formula, space group, functional, mean lattice thermal conductivity with one isotope of each element at 300 K by the Boltzmann equation in r2SCAN [W/(m K)]
tetragonal KAg16Cu7P8S32, "I-4, tetragonal", ML-r²SCAN, 0.32